A fitted model's guesses (not first-principles results):

crystal; space group; theory; remark; top optical phonon [cm⁻¹]
Ga4O7Ra; P6_3/m; ML-HSEsol; without LO-TO splitting; 817
Ge2O6Zr; C2/c; ML-r2SCAN; without LO-TO splitting; 949
AlO; Pnma; ML-r2SCAN; without LO-TO splitting; 771
FeNb2O9Sr3; P-1; ML-r2SCAN+U; without LO-TO splitting; 818
IrTi7O16; P-1; ML-r2SCAN; without LO-TO splitting; 814
Br6HfV; P-31m; ML-r2SCAN+U+rVV10; without LO-TO splitting; 254
Ag2CaGeS4; P-42m; ML-r2SCAN+rVV10; without LO-TO splitting; 382
HfNi4Sb4Ti2; I-42m; ML-r2SCANh; without LO-TO splitting; 275
NbO3Rb; P-31c; ML-HSE06; without LO-TO splitting; 827
BaHgNaSb; P4/nmm; ML-r2SCAN; without LO-TO splitting; 149
Ba2Ge3S16SnSr6; P2_1; ML-r2SCAN+rVV10; without LO-TO splitting; 433
Br6Tl2Zr; R-3; ML-r2SCAN+rVV10; without LO-TO splitting; 229
NiO4Sb; I4_1md; ML-r2SCAN+U; without LO-TO splitting; 764
AgO3Sb; R-3; ML-r2SCAN; without LO-TO splitting; 651
Ge7V16Zr6; Fm-3m; ML-r2SCAN; without LO-TO splitting; 333
Mg30CdBeO32; P4/mmm; ML-r2SCAN; without LO-TO splitting; 675
Se4SrY2; I-42d; ML-r2SCAN+rVV10; without LO-TO splitting; 200
MnFe2C6O12; Cc; ML-r2SCAN+rVV10; without LO-TO splitting; 1878
NaS12Y3; Imm2; ML-r2SCAN; without LO-TO splitting; 542
AlLaMn3N4; P2_1/c; ML-r2SCAN; without LO-TO splitting; 684
Ni2O4Ti; Fd-3m; ML-r2SCAN+U; without LO-TO splitting; 768
As2P; I4_122; ML-r2SCAN; without LO-TO splitting; 393
ZrO(C2O4); Pnma; ML-r2SCAN0; without LO-TO splitting; 1781
Na3LiMo2O8·6H2O; R3c; ML-r2SCAN; without LO-TO splitting; 3469